At the ML-r2SCAN level, SnCoRuGa (F$\bar{4}$3m, no. 216) shows an estimated band-gap energy of 0.00 eV.

At the ML-r2SCAN+rVV10 level, V(110) deposited on NbSi$_{2}$(11$\bar{2}$1) (C40 type) (remark: this method failed a lab check) shows a separation work of 4.63 J m⁻².

According to ML-HSE06, the (110) surface of BaTe (Fm-3m) (from the bulk band edges) has an ionization energy of 4.78 eV.

At the ML-r2SCAN level, the (001) surface of Pt2Bi3Te (P21) shows a specific surface energy of 0.53 J m⁻².

According to ML-r2SCAN, Zr$_{0.47}$Si$_{0.46}$Te$_{0.07}$O$_{2}$ glass (remark: a learned potential made the glass) has a DC dielectric constant of 10.9.

According to ML-r2SCAN on a learned potential's paths, rhodium interstitial migration in ScRhGa (P$\bar{6}$2m, no. 189) (path: the easiest) has a barrier height for migration of 0.65 eV.

According to ML-DD-RSH-CAM with spin-orbit coupling, AlSO2Cl3 (P-1) has an estimated band-gap energy of 7.90 eV.

At the ML-r2SCAN level, Ta$_{2}$Ni on c-BN(110) shows an interfacial energy of 3.65 J m⁻².